These calculated values have been blurred a little, so none is exact.

The approximate r2SCAN meta-GGA data give the segregation energy at the deepest site for Ru solute in Rh at 550 K as 0.17 eV.
For reference, the approximate r2SCAN meta-GGA segregation energy at the deepest site for H in Ir at 550 K is -1.2 eV.
Method: approximate r2SCAN meta-GGA; property: segregation energy at the deepest site; structure: Cd in Au at 850 K; value: 0.11 eV.
Here the segregation energy at the deepest site for Zr solute in Co at 450 K is given by approximate r2SCAN meta-GGA as -1.83 eV.
Method: approximate r2SCAN meta-GGA; property: segregation energy at the deepest site; structure: the Al impurity in HCP Co at T = 800 K; value: about -0.37 eV.
The approximate r2SCAN meta-GGA result for the segregation energy at the deepest site of Pb in Au at 650 K is -0.5 eV.
